# Machine-learning estimates for materials that may not exist (not simulated directly)

Calculations on Ca2Tl2Pb (C2/c) with ML-r2SCAN yield a shear modulus G of 14.1 GPa.
With ML-r2SCAN, we obtain for a-ZrO2 covered by largely disordered titanium, with 4.5 O/nm² at the interface (remark: a learned potential made the glass) a rigid work of separation of 4.59 J/m².